## AsP3Sn2Zn2 in C2, No. 5, Sn-on-Zn antisite, in the growth that favours it most
ML-r2SCAN with HSE06 band edges results
remark: further charges may be stable
defect formation energy of the +2 charge state for E_F at the valence band edge: -0.51 eV

## Bi2Se2S in R3m, Sn on Bi's site, in the growth that favours it most
ML-r2SCAN+rVV10 with HSE06 band edges results
remark: further charges may be stable
defect formation energy of the +2 charge state for E_F at the valence band edge: -0.01 eV

## dibismuth triselenide in R-3m, No. 166, Sn-for-Bi substitution, in the growth that favours it most
ML-r2SCAN+rVV10 with HSE06 band edges results
remark: further charges may be stable
defect formation energy of the +2 charge state for E_F at the valence band edge: 0.30 eV

## Mg6InGaP3N3 in P-1, N on Ga's site, in the growth that favours it most
ML-r2SCAN with HSE06 band edges results
remark: further charges may be stable
defect formation energy of the +2 charge state for E_F at the valence band edge: 3.67 eV

## Be4SSe3 in R3m, No. 160, vacant Be site, in the growth that favours it most
ML-r2SCAN with HSE06 band edges results
remark: further charges may be stable
defect formation energy of the +2 charge state for E_F at the valence band edge: 2.51 eV

## O4Sc2Zn in P2_1/c, No. 14, Al-for-Sc substitution, in the growth that favours it most
ML-r2SCAN with HSE06 band edges results
remark: further charges may be stable
defect formation energy of the +2 charge state for E_F at the valence band edge: 0.32 eV

## AgKTe in Pnma, No. 62, P-for-Te substitution, in the growth that favours it most
ML-r2SCAN+rVV10 with HSE06 band edges results
remark: further charges may be stable
defect formation energy of the +2 charge state for E_F at the valence band edge: 2.01 eV

## O12ScY7 in C2/c, No. 15, Sc self-interstitial, in the growth that favours it most
ML-r2SCAN with HSE06 band edges results
remark: further charges may be stable
defect formation energy of the +2 charge state for E_F at the valence band edge: -5.51 eV

## Bi2GeTe4 in R3m, No. 160, Te self-interstitial, in the growth that favours it most
ML-r2SCAN+rVV10 with HSE06 band edges results
remark: further charges may be stable
defect formation energy of the +2 charge state for E_F at the valence band edge: 1.76 eV

## Ag2CdGeO3S in R3, No. 146, vacant S site, in the growth that favours it most
ML-r2SCAN+rVV10 with HSE06 band edges results
remark: further charges may be stable
defect formation energy of the +2 charge state for E_F at the valence band edge: -0.03 eV

## SrMgO2 in Pnma, interstitial Mg, in the growth that favours it most
ML-r2SCAN with HSE06 band edges results
remark: further charges may be stable
defect formation energy of the +2 charge state for E_F at the valence band edge: -3.42 eV

## TiRhBi in Cmc21, Rh vacancy, in the growth that favours it most
ML-r2SCAN with HSE06 band edges results
remark: further charges may be stable
defect formation energy of the +2 charge state for E_F at the valence band edge: 0.25 eV